Rough figures, taken from calculations and perturbed at random.

This section concerns S on As's site next to Sn on In's site in CuAu-I ordered InGaAs2 (P-4m2, an ordered alloy), whose pair binding energy (neutral pair from neutral constituents, positive = bound) in approximate HSE06 is -0.7 eV.
Note that the approximate HSE06 pair binding energy (neutral pair from neutral constituents, positive = bound) for the Au_Si–Al_Si center in diamond cubic Si (Fd-3m, No. 227) is about 1.75 eV.
In approximate HSE06, the pair binding energy (neutral pair from neutral constituents, positive = bound) associated with the V_Zr–V_O center in tetragonal ZrSiO4 (I4_1/amd, No. 141) (remark: the host may rearrange around v_Zr(0)) is about 6.85 eV.
At the approximate HSE06 level, the pair binding energy (neutral pair from neutral constituents, positive = bound) for the Te_Si–Ge_Si center in diamond cubic Si is about -0.67 eV.
The approximate HSE06 prediction for the pair binding energy (neutral pair from neutral constituents, positive = bound) of F on O's site next to Sn on In's site in InGaZnO4 (P2/m, an ordered alloy) is -0.5 eV.
The pair binding energy (neutral pair from neutral constituents, positive = bound) for the F_O–Al_Ti center in rutile (TiO2) (remark: sensitive to the host's soft mode), according to approximate HSE06, is about 3.2 eV.
In this work, the pair binding energy (neutral pair from neutral constituents, positive = bound) for the In_Ga–F_O center in β-Ga2O3 (C2/m, No. 12) at the approximate HSE06 level is about 0.28 eV.
Going by approximate HSE06, the pair binding energy (neutral pair from neutral constituents, positive = bound) for the Sc_Hf–Sc_Hf center in polar orthorhombic HfO2 (Pca2_1, No. 29) should be about 1.32 eV.
For the Sc_Hf–N_O center in monoclinic ordered Hf0.5Zr0.5O2 (Pc, No. 7, an ordered alloy), the approximate HSE06 pair binding energy (neutral pair from neutral constituents, positive = bound) is 1.4 eV.
The approximate HSE06 result for the pair binding energy (neutral pair from neutral constituents, positive = bound) of the V_O–La_Hf center in orthorhombic HfO2 (Pca2_1, No. 29) is 4.37 eV.
Density functional theory with approximate HSE06 puts the pair binding energy (neutral pair from neutral constituents, positive = bound) for the Si_Ga–Hf_In center in monoclinic InGaZnO4 (P2/m, No. 10, an ordered alloy) at about -0.52 eV.
For the Zn_In–Sn_In center in zinc blende InP, the pair binding energy (neutral pair from neutral constituents, positive = bound) expected from approximate HSE06 is about 1.75 eV.
Checked the approximate HSE06 pair binding energy (neutral pair from neutral constituents, positive = bound) for Bi on Ge's site next to C on Ge's site in diamond-cubic Ge (Fd-3m) and got 0.7 eV.
Result for the H_i–Mg_Zn center in zincite (ZnO), approximate HSE06 level, pair binding energy (neutral pair from neutral constituents, positive = bound): about -0.1 eV.
We report the approximate HSE06 pair binding energy (neutral pair from neutral constituents, positive = bound) for the Pt_Si–Bi_Si center in c-Si as 0.90 eV.
If approximate HSE06 is used for S on O's site next to interstitial Li in β-Ga2O3 (C2/m), the resulting pair binding energy (neutral pair from neutral constituents, positive = bound) is about -0.3 eV.
